# Predictions of a model fitted to DFT for materials that may not exist (not first-principles results)

compound; symmetry; system; functional; remark; result
film of monoclinic LaNbO₄ (010) on orthorhombic PdF₄ (100); -; -; ML-r²SCAN+rVV10; this method failed a lab check; work of interfacial separation 1.3 J m-2
film of hexagonal Sr (101̄0) on orthorhombic Ti₆Ge₅ (010); -; -; ML-r²SCAN+rVV10; this method failed a lab check; work of interfacial separation 1.6 J m-2
amorphous SiO2/HfO2 with an oxide layer of 75% Yb and 25% Ba; -; -; ML-DFT-r2SCAN; "a learned potential made the glass; this method failed a lab check; the HfO2 is largely crystalline"; ΔV_th -0.63 V
Na3LiTc2O6; C2/m; -; ML-DFT-r2SCAN; -; hole effective mass m_h* 8 m0
cubic Sn₂MgPd; Fm3̄m; -; ML-DFT-r2SCAN; -; shear modulus G 10 GPa
amorphous Ge–Te–Se (10 at.% Ge, 62 at.% Te and 28 at.% Se); -; -; ML-r²SCAN+rVV10; a learned potential made the glass; per-atom formation energy 0.0 eV per atom
orthorhombic IrRhGe₂; Cmcm; (010) surface plane; ML-DFT-r2SCAN; -; surface energy σ 1.4 J m-2
Er2NiS; R-3m; -; ML-DFT-r2SCAN; -; ω_p 3.3 eV